Formula & Symmetry & Method & Predicted band gap [eV] \\
\hline
ZrLu2CaSeS5 & #1 & ML-hybrid DFT (HSE06) & 2.43 \\
IrNiKBr6 & #149 & ML-hybrid DFT (HSE06) & 3.02 \\
ScY2H3Br4Cl2 & #2 & ML-hybrid DFT (HSE06) & 4.03 \\
MoGd2LaAs6O22 & #89 & ML-hybrid DFT (HSE06) & 2.72 \\
RbKPdS2 & P-3m1 & ML-hybrid DFT (HSE06) & 2.12 \\
AgAlGe3O8 & R-3m & ML-hybrid DFT (HSE06) & 3.63 \\
TaK7As4 & #31 & ML-DD-r2SCANH with spin-orbit coupling & 2.29 \\
CsCuBiCl3F3 & C2 & ML-hybrid DFT (HSE06) & 3.53 \\